Estimates for ideal, clean interfaces

When P-3m1 Ag2F(01-11) on F-43m ScNiSb(110) is calculated with surrogate r²SCAN+rVV10 (remark: this method failed a lab check: work of separation), the work of separation is 2.37 J/m^2. We ran surrogate r²SCAN+rVV10 on ZrB12(100)/BaSe(100) (remark: this method failed a lab check: work of separation) and found that its work of separation is 0.95 J/m^2. When Ca-terminated CaTiO3(010) covered by K(110) is calculated with surrogate r²SCAN+rVV10 (remark: this method failed a lab check: a work of adhesion's change between two substrates), the work of separation is 0.27 J/m^2. When TaS2(0001)/GaSb(100) is calculated with surrogate r²SCAN+rVV10 (remark: this method failed a lab check: work of separation), the work of separation is 0.6 J/m^2.